formula	symmetry	functional	formation energy [eV per atom]
U3GaBi2PtO14	P1	ML-r2SCAN meta-GGA	-2.41
EuTl₂As₂	P6₃/mmc	ML-HSE06 hybrid DFT	-0.55